Estimated by a model fitted to DFT

| formula | method | remark | ideal work of separation [J/m^2] |
|---|---|---|---|
| Cs2PtCl6(111) (Fm-3m) on a HfS2(0001) (P-3m1) substrate | estimated r²SCAN+rVV10 | - | 0.21 |
| InGaZnO4(11-20) (R3m) on a HfSiO4(101) (I4_1/amd) substrate | estimated r²SCAN+rVV10 | - | 1.59 |
| Co2FeAl(110) (Fm-3m) on a Hf5Al3N(10-10) (P6_3/mcm) substrate | estimated r²SCAN+rVV10 | - | 4.01 |
| NiAl(110) (Pm-3m) on a RbGeI3(100) (Pm-3m) substrate | estimated r²SCAN+rVV10 | this method failed a lab check: work of separation | 0.51 |